orthorhombic Co1 F3 Li2 O4 S1 (C2221) | ML-r2SCAN+U | longitudinal acoustic velocity 5.48 km s⁻¹
ScHf4CrSi4 (P4/m) | ML-DFT (r2SCAN) | longitudinal acoustic velocity 5.52 km s⁻¹
monoclinic Ca4 Na2 Nb3 O12 Ta3 (Pm) | ML-DFT (r2SCAN) | longitudinal acoustic velocity 6.57 km s⁻¹
tetragonal Al3 Cr1 Sr2 Zn4 (P-4m2) | ML-DFT (r2SCAN) | longitudinal acoustic velocity 4.71 km s⁻¹